Values estimated by a neural network for real and hypothetical materials

At the ML-r2SCAN+rVV10 level, Rh(100) with a VB2(10-12) overlayer, coincidence cell 4 shows a shortest distance across of 2.1 Å.